# Output of a DFT surrogate for possibly hypothetical materials (not simulated directly)

- BaNd2Te4 (space group Cmcm): ML-r2SCAN+rVV10 shifted to the HSE06 gap refractive index nc at 589 nm 3.21
- Li2AgOsBr8 (space group P-1): ML-r2SCAN+rVV10 electron DOS effective mass 4.2 m0